Estimates, from a fitted model

Columns: ML-estimated formation enthalpy [eV/atom]; ML-estimated highest optical mode frequency [wavenumbers]
Ga2Co (#70) | -0.25 290
RbVTeO6 | -1.9 956
Eu4Se | -1.0 108
Fe2Zr2O7 | -2.8 713
RbBrF4 | -1.7 540
IrZn | -0.23 207
DyOF (#166) | -4.2 506
IrN3 | 0.49 1265
SrHClO | -2.4 2533
Sc2Pd | -0.69 243
Ga4CO4 | -1.7 878
HfF2 (#139) | -3.0 443
K6Rb2Li3Ga3Co | -0.03 298
GaO3H3 | -1.5 3180
CaEu2RuPt2O10 | -2.0 691
Na3AlN2 | -0.61 673
Mg4W5 (#193) | 0.16 371
La6Cu(GeS7)2 | -1.8 427
Ni2TeO3 | -1.1 598
NbBrCl6 | -1.1 428
Fe2Cu4S2O9 | -1.2 1061
YbSm2 | -0.04 118
Li10NbInN6 | -0.77 755
Mn2Zn | -0.08 266